Properties predicted by machine learning for possibly hypothetical materials (not first-principles results)

ML-DFT-HSE06 run on amorphous Ge32Sb13Te55 (remark: a learned potential made the glass) finished: predicted Eg (without band tails) = 1.20 eV
ML-r2SCAN+D3 run on a-Ge26Se9Si17Te48 (remark: a learned potential made the glass) finished: predicted Eg (without band tails) = 1.18 eV
ML-DFT-HSE06 run on a-Sr0.43Si0.29Sc0.28O1.43 (remark: a learned potential made the glass) finished: predicted band gap (tail states included) = 5.17 eV
ML-DFT-HSE06 run on a-Ga11Ge41Se12Te36 (remark: a learned potential made the glass) finished: predicted Eg (without band tails) = 1.44 eV
ML-DFT-HSE06 run on amorphous La63Al24Si13 oxide (remark: a learned potential made the glass) finished: predicted band gap (tail states included) = 5.21 eV
ML-DFT-HSE06 run on amorphous Ge42Si18S29Se11 (remark: a learned potential made the glass) finished: predicted Eg (without band tails) = 1.87 eV
ML-DFT-HSE06 run on amorphous As26Ge15Se53Te6 (remark: a learned potential made the glass) finished: predicted Eg (without band tails) = 2.13 eV
ML-DFT-r2SCAN run on a-Si0.48Y0.36Ta0.16OxNy (N/(N+O) = 0.21) (remark: a learned potential made the glass) finished: predicted band gap (tail states included) = 3.22 eV
ML-DFT-HSE06 run on a-Ti0.6Si0.35Mg0.05O1.95 (remark: a learned potential made the glass) finished: predicted band gap (tail states included) = 4.18 eV
ML-r2SCAN+D3 run on a-As30Ge16Se54 (remark: a learned potential made the glass) finished: predicted Eg (without band tails) = 1.66 eV
ML-DFT-r2SCAN run on a-Si0.55Sc0.28La0.17O1.775 (remark: a learned potential made the glass) finished: predicted band gap (tail states included) = 4.41 eV
ML-DFT-r2SCAN run on a-Si0.49La0.42Ti0.09OxNy (N/(N+O) = 0.11) (remark: a learned potential made the glass) finished: predicted band gap (tail states included) = 3.03 eV
ML-DFT-HSE06 run on a-Ge36Se64 (remark: a learned potential made the glass) finished: predicted Eg (without band tails) = 2.11 eV
ML-DFT-HSE06 run on a-Si0.7Y0.3OxNy (N/(N+O) = 0.29) (remark: a learned potential made the glass) finished: predicted band gap (tail states included) = 4.61 eV
ML-DFT-HSE06 run on a-Si0.79Y0.15Al0.06OxNy (N/(N+O) = 0.23) (remark: a learned potential made the glass) finished: predicted band gap (tail states included) = 4.75 eV
ML-DFT-HSE06 run on amorphous Sb16Ga21Ge3Se60 (remark: a learned potential made the glass) finished: predicted Eg (without band tails) = 2.17 eV
ML-DFT-HSE06 run on a-As65S26Sb9 (remark: a learned potential made the glass) finished: predicted Eg (without band tails) = 1.79 eV
ML-DFT-r2SCAN run on a-Y0.67Si0.32Ti0.01OxNy (N/(N+O) = 0.34) (remark: a learned potential made the glass) finished: predicted band gap (tail states included) = 3.10 eV
ML-DFT-HSE06 run on a-As28Ga7Se53Te12 (remark: a learned potential made the glass) finished: predicted Eg (without band tails) = 1.89 eV
ML-DFT-HSE06 run on a-Ge0.55Al0.42Y0.03OxNy (N/(N+O) = 0.37) (remark: a learned potential made the glass) finished: predicted band gap (tail states included) = 3.71 eV
ML-DFT-HSE06 run on a-As11Ga13Se62Si14 (remark: a learned potential made the glass) finished: predicted Eg (without band tails) = 2.36 eV
ML-r2SCAN+D3 run on a-Ga29Sb4Se67 (remark: a learned potential made the glass) finished: predicted Eg (without band tails) = 1.50 eV
ML-r2SCAN+D3 run on amorphous Ga15Sb8Ge8S69 (remark: a learned potential made the glass) finished: predicted Eg (without band tails) = 1.85 eV
ML-r2SCAN+D3 run on amorphous As17Si14Se40Te29 (remark: a learned potential made the glass) finished: predicted Eg (without band tails) = 1.47 eV
ML-DFT-r2SCAN run on amorphous Al64Si36 oxynitride with 33% N (remark: a learned potential made the glass) finished: predicted band gap (tail states included) = 3.35 eV
ML-DFT-HSE06 run on amorphous Si75Y25 oxide (remark: a learned potential made the glass) finished: predicted band gap (tail states included) = 5.89 eV
ML-r2SCAN+D3 run on a-Ga15Ge29S41Se15 (remark: a learned potential made the glass) finished: predicted Eg (without band tails) = 1.92 eV
ML-DFT-r2SCAN run on a-Si0.49Ti0.27Al0.24OxNy (N/(N+O) = 0.39) (remark: a learned potential made the glass) finished: predicted band gap (tail states included) = 1.98 eV
ML-r2SCAN+D3 run on a-As37Ga13Ge22S28 (remark: a learned potential made the glass) finished: predicted Eg (without band tails) = 1.50 eV
ML-r2SCAN+D3 run on a-Ga38Ge35Te27 (remark: a learned potential made the glass) finished: predicted Eg (without band tails) = 1.37 eV
ML-DFT-r2SCAN run on amorphous Al74Si22Y4 oxide (remark: a learned potential made the glass) finished: predicted band gap (tail states included) = 4.33 eV
ML-r2SCAN+D3 run on amorphous Si64Ge32Se4 (remark: a learned potential made the glass) finished: predicted Eg (without band tails) = 1.62 eV